Surrogate-model predictions

{"compound": "monoclinic HfO2", "system": "calcium on the hafnium site paired with calcium on the hafnium site", "method": "ML-predicted HSE06", "remark": "shallow levels aren't counted", "-2/-4 ionization level above the VBM [eV]": 2.04}